Estimated by a model fitted to DFT

Formula  Functional  Remark  Result
SrSb2O6(10-11) with a Rh(111) overlayer  estimated r²SCAN+rVV10  this method failed a lab check: work of separation  work per unit area to separate the interface into two free surfaces 1.61 J/m^2
SrY2O4(101) with a BaO2(110) overlayer  estimated r²SCAN+rVV10  -  work per unit area to separate the interface into two free surfaces 0.55 J/m^2
Pd(110) with a NbIr3(110) overlayer  estimated r²SCAN+rVV10  -  work per unit area to separate the interface into two free surfaces 6.05 J/m^2
Bi2O2S(021) with a SrSb2O6(10-12) overlayer  estimated r²SCAN+rVV10  -  work per unit area to separate the interface into two free surfaces 0.76 J/m^2
CaO(100) with a ZnP2(001) overlayer  estimated r²SCAN+rVV10  -  work per unit area to separate the interface into two free surfaces 0.68 J/m^2
R-3m RbDyS2(10-14) on Cc Cu2SiS3(010)  estimated r²SCAN+rVV10  -  work per unit area to separate the interface into two free surfaces 0.62 J/m^2
Rh(100) with a Li(100) overlayer  estimated r²SCAN+rVV10  -  work per unit area to separate the interface into two free surfaces 3.28 J/m^2
P6/mmm TaB2(10-11) on Pm-3m PrCd(110)  estimated r²SCAN+rVV10  -  work per unit area to separate the interface into two free surfaces 2.48 J/m^2
Lu(0001) with a ThN(100) overlayer  estimated r²SCAN+rVV10  -  work per unit area to separate the interface into two free surfaces 2.19 J/m^2
Fm-3m SrTe(100) on I4/mmm Li2CN2(101)  estimated r²SCAN+rVV10  -  work per unit area to separate the interface into two free surfaces 0.53 J/m^2
Ti-terminated Ti2GaC(0001)–Pt(001) interface  estimated r²SCAN+rVV10  this method has passed no lab check, and failed one on pairs that react  reversible work per unit area to separate the interface into two free surfaces 6.73 J/m^2
P4/mmm Ba2Nb5O9(001) on Pm-3m YAg(100)  estimated r²SCAN+rVV10  -  work per unit area to separate the interface into two free surfaces 2.24 J/m^2
SrCl2(111) with a TiRe(111) overlayer  estimated r²SCAN+rVV10  this method failed a lab check: work of separation  work per unit area to separate the interface into two free surfaces 0.73 J/m^2
Sr2In2O5(100) with a NaMgAs(101) overlayer  estimated r²SCAN+rVV10  -  work per unit area to separate the interface into two free surfaces 2.62 J/m^2
F-43m SiGe(110) on Fm-3m Na2S(111)  estimated r²SCAN+rVV10  -  work per unit area to separate the interface into two free surfaces 0.31 J/m^2
Pa-3 ZnSe2(100) on C2/c GdNbO4(110)  estimated r²SCAN+rVV10  -  work per unit area to separate the interface into two free surfaces 0.44 J/m^2
Pnma LaYO3(100) on P21/c Ca3WO6(001)  estimated r²SCAN+rVV10  -  work per unit area to separate the interface into two free surfaces 1.44 J/m^2
ScSi(010) with a Zr5Te6(11-20) overlayer  estimated r²SCAN+rVV10  -  work per unit area to separate the interface into two free surfaces 1.69 J/m^2
Pt(111) with a NiSi(001) overlayer  estimated r²SCAN+rVV10  -  work per unit area to separate the interface into two free surfaces 4.18 J/m^2
Pa(110) with a TaO2(100) overlayer  estimated r²SCAN+rVV10  -  work per unit area to separate the interface into two free surfaces 2.89 J/m^2
SrZrN2(10-14) with a W5Si3(110) overlayer  estimated r²SCAN+rVV10  this method failed a lab check: work of separation  work per unit area to separate the interface into two free surfaces 2.05 J/m^2
CoPt(001) with an IrSi(101) overlayer  estimated r²SCAN+rVV10  -  work per unit area to separate the interface into two free surfaces 4.11 J/m^2
WN(10-10) with a PtGe(001) overlayer  estimated r²SCAN+rVV10  -  work per unit area to separate the interface into two free surfaces 1.24 J/m^2
P63/mmc Nb2AlC(0001) on Fm-3m Na2Se(111)  estimated r²SCAN+rVV10  this method failed a lab check: work of separation  work per unit area to separate the interface into two free surfaces 0.89 J/m^2